Within ML-r2SCAN, a Sc$_5$Sn$_3$/InAlAs$_2$(001) stack is found to have an interfacial energy γ of -0.59 J/m².

Zn(0001) on BaWO$_4$(001) (scheelite type) was studied in ML-r2SCAN+rVV10 with HSE06 band edges, where its n-type barrier height equals 2.00 eV.

titanium phosphide (space group Immm, no. 71) was studied in ML-r2SCAN, where its room-temperature resistivity equals 24.0 uOhm cm.

Within ML-r2SCAN with HSE06 band edges, ZrZn on CdS(0001) (remark: this method failed a lab check) is found to have an n-type barrier height of -0.20 eV.

Ge1 K3 Li1 O4 (space group P2$_1$/c, no. 14) was studied in ML-r2SCAN, where its bulk modulus K equals 44.8 GPa.

amorphous Si93Ti7 oxynitride with 24% N was studied in ML-r2SCAN (remark: a learned potential made the glass), where its estimated gap with tail states equals 2.27 eV.

B1 Cu1 Nb1 (space group Pnma, no. 62) was studied in ML-r2SCAN, where its plasma frequency equals 3.69 eV.

Within ML-r2SCAN+rVV10, Br12 F6 Ir2 K6 Tc1 (space group P1, no. 1) is found to have a formation energy of -1.63 eV atom⁻¹.

Within ML-r2SCAN, Tl in Pt at 550 K is found to have a grain boundary segregation free energy of -0.46 eV.

Within ML-r2SCAN, ordered MgIn$_{0.5}$Al$_{0.5}$F$_4$ (space group C2/m, no. 12) is found to have an estimated E$_g$ of 3.96 eV.

Within ML-r2SCAN, Mg1 N2 Zr1 (space group P6$_3$/mmc, no. 194) is found to have a static dielectric constant ε$_0$ of 40.7.

a-SiO$_2$/(W,Dy)O$_x$/a-HfO$_2$ (W:Dy = 75:25 in the interlayer) was studied in ML-r2SCAN (remark: a learned potential made the glass; this method failed a lab check; the HfO2 is largely crystalline), where its ΔV$_T$ equals -0.201 V.

Within ML-r2SCAN+rVV10 with HSE06 band edges, PtTe$_2$/single-layer HfSe$_2$ (remark: this method failed a lab check) is found to have an n-type barrier height of 0.22 eV.

The $\mathrm{Ga_{Ba}}$ defect in Ba4 Cs1 Ga1 O6 (space group Cmcm, no. 63) was studied in ML-r2SCAN with HSE06 band edges (remark: further charges may be stable), where its (0/+1) charge transition level above the VBM equals 2.71 eV.

C on As's site in Sr3AlAs3 (space group Cmce) was studied in an ML model of the study of a defect (r2SCAN+rVV10, against HSE06's band edges) (remark: further charges may be stable), where its formation energy of the defect with the Fermi level at mid-gap, under growth conditions that favour it equals 1.84 eV.

Within ML-r2SCAN+rVV10, Bi1 Te1 Y3 (space group Pnma, no. 62) is found to have an estimated E$_g$ of 0.00 eV.